Estimates for ideal, clean interfaces

Q: What does ML-predicted r2SCAN+rVV10 give for ZrSiO4(100)/TiPtGe(110)?
A: The work per unit area to separate the interface into two free surfaces is 1.9 J/m^2.

Q: What does ML-predicted r2SCAN+rVV10 give for LaMg3(100)/Bi4Se3(0001)?
A: The work per unit area to separate the interface into two free surfaces is 2.4 J/m^2.

Q: What does ML-predicted r2SCAN+rVV10 give for PtSe2(0001)/Ca2Si(001) (remark: this method failed a lab check: work of separation)?
A: The work per unit area to separate the interface into two free surfaces is 1 J/m^2.

Q: What does ML-predicted r2SCAN+rVV10 give for Ni3P(101)/Sb2Te(0001)?
A: The work per unit area to separate the interface into two free surfaces is 1.5 J/m^2.

Q: What does ML-predicted r2SCAN+rVV10 give for F-43m InP(100) on F-43m BeTe(110)?
A: The work per unit area to separate the interface into two free surfaces is 1 J/m^2.

Task: estimate the ML-predicted r2SCAN+rVV10 result for PdCoO2(0001)/ZrIr3(111).
Answer: work per unit area to separate the interface into two free surfaces 5.5 J/m^2

Task: estimate the ML-predicted r2SCAN+rVV10 result for Pt2Te3(0001)/RbN3(112) (remark: this method failed a lab check: work of separation).
Answer: work per unit area to separate the interface into two free surfaces 0.2 J/m^2

Q: What does ML-predicted r2SCAN+rVV10 give for P4/mmm SrNb4O6(001) on P4/mmm MnGa(001)?
A: The work per unit area to separate the interface into two free surfaces is 1.7 J/m^2.